Q: What does ML-DFT-HSE06 give for Fe_Ba in Fe2BaGeSe6 in P3_2, no. 145 (remark: further charges may be stable)?
A: The transition level above valence band (+1/0) is 0.22 eV.

Task: estimate the ML-r2SCAN+rVV10 result for Sc3Li3K2Fr4Cl18 in P6_3, no. 173.
Answer: hole mass 8.3 m_e

Q: What does ML-r2SCAN+rVV10 with HSE06 band edges give for AgMg(110) on a Sc2Si2O7(110) substrate?
A: The electron barrier is 1.32 eV.

Q: What does ML-DFT-r2SCAN give for ReAgBa2O6 in I4/m, no. 87?
A: The shear modulus is 23.8 GPa.

Q: What does ML-DFT-r2SCAN give for BaTi5O11 in P21/c?
A: The bulk modulus is 142 GPa.

Q: What does ML-r2SCAN+rVV10 give for HgHf3Sr3Ba2Te3Se9 in P-1, no. 2?
A: The predicted band gap is 0.83 eV.

Q: What does ML-DFT-HSE06 give for a (20-21)-oriented CuLaCaSe3 surface in P3_2, no. 145 (from the bulk band edges)?
A: The ionization potential is 5.42 eV.

Q: What does ML-r2SCAN+U+rVV10 give for HfPuRb2Cs2Br4Cl8 in P-1, no. 2?
A: The predicted band gap is 1.42 eV.